Surrogate-model predictions

| compound | method | remark | work of interfacial separation [J/m²] |
|---|---|---|---|
| Ibam V6Si5(110) on Fm-3m Pd(100) | estimated r2SCAN+rVV10 | - | 4.63 |
| LiBr(100) (Fm-3m)/MgAs4(100) (P41212) junction | estimated r2SCAN+rVV10 | - | 0.22 |
| PtCoO2(0001) (R-3m)/PdS2(001) (Pbca) junction | estimated r2SCAN+rVV10 | this method failed a lab check: work of separation | 3.03 |
| Au(100) (Fm-3m)/WC(10-11) (P-6m2) junction | estimated r2SCAN+rVV10 | - | 3.4 |